Properties predicted by machine learning for known or invented materials (not calculations).

1. Sr2TiNbO6 in C2/m: ML-r2SCAN+U vibrational Helmholtz free energy at 298 K 27 meV atom⁻¹
2. Al2BiSbSe3O3 in P2_1/m: ML-DFT (r2SCAN) vibrational Helmholtz free energy at 298 K 5 meV atom⁻¹
3. Y11Ta2C9N in I4/mmm: ML-DFT (r2SCAN) vibrational Helmholtz free energy at 298 K 19 meV atom⁻¹
4. AlHfF5 in P21/c: ML-DFT (r2SCAN) vibrational Helmholtz free energy at 298 K 18 meV atom⁻¹